formula & symmetry & functional & resistivity ρ at 300 K [μΩ-cm] \\
\hline
tetragonal Sr$_2$Gd$_6$Al$_4$Zn$_3$Ru$_9$ & No. 129 & ML-DFT-r2SCAN & 61 \\
monoclinic PdIr$_2$Pb$_2$ & No. 15 & ML-DFT-r2SCAN & 62 \\
orthorhombic lithium superoxide & No. 59 & ML-DFT-PBEsol & 58 \\
monoclinic Ta$_5$Te$_4$Se$_4$ & No. 15 & ML-DFT-PBEsol & 225 \\
Ti3Be4C5 & R-3m & ML-DFT-r2SCAN & 14.0 \\
orthorhombic ScIrSi & No. 62 & ML-DFT-r2SCAN & 62 \\
hexagonal Ta$_5$Sn$_3$B & No. 193 & ML-PBEsol + spin-orbit coupling & 61 \\
tetragonal Zr$_2$WS$_2$ & No. 129 & ML-DFT-PBEsol & 26.8 \\